Surrogate-model predictions

4H-SiC, complex of Ge replacing a Si atom and interstitial Li by ML-estimated HSE06 → energy gain upon Ge_Si(0) + Li_i(+1) → Ge_Si–Li_i(+1) 0.12 eV
α-quartz SiO2 (P3221), P on Si's site next to interstitial K by ML-HSE06 → binding energy (positive if they attract) (P_Si(+1) + K_i(+1) → P_Si–K_i(+2)) -1.16 eV